Machine-learning estimates (not first-principles results)

With ML-r2SCAN+rVV10, we obtain for Sn$_{4}$TeO$_{3}$ (Pm, No. 6) a mean lattice thermal conductivity with one isotope of each element at 300 K by the Boltzmann equation in r2SCAN of 1.94 W/(m K). Calculations on Rb$_{2}$TeAs$_{2}$ (Ibam, No. 72) with ML-r2SCAN+rVV10 yield a mean lattice thermal conductivity with one isotope of each element at 300 K by the Boltzmann equation in r2SCAN of 0.54 W/(m K). Calculations on CaB2C2 (I4/mcm) with ML-DFT (r2SCAN) yield a mean lattice thermal conductivity with one isotope of each element at 300 K by the Boltzmann equation in r2SCAN of 40 W/(m K). With ML-r2SCAN+rVV10, we obtain for SrAlGeH (P3m1) a mean lattice thermal conductivity with one isotope of each element at 300 K by the Boltzmann equation in r2SCAN of 9.9 W/(m K). With ML-r2SCAN+rVV10, we obtain for MgAl$_{2}$Te$_{4}$ (I$\bar{4}$, No. 82) a mean lattice thermal conductivity with one isotope of each element at 300 K by the Boltzmann equation in r2SCAN of 5.1 W/(m K). With ML-r2SCAN+U, we obtain for Ba$_{4}$FeRuO$_{8}$ (C2, No. 5) (at 300 K) an isotopically pure lattice thermal conductivity of 3.5 W/(m K). With ML-r2SCAN+U, we obtain for BeGa$_{3}$O$_{5}$ (Cmcm, No. 63) (at 300 K) an isotopically pure lattice thermal conductivity of 6.5 W/(m K). With ML-DFT (r2SCAN), we obtain for ordered Sr$_{0.5}$Ca$_{1.5}$PdO$_{4}$ (P4/m, No. 83) (at 300 K) an isotopically pure lattice thermal conductivity of 4.0 W/(m K).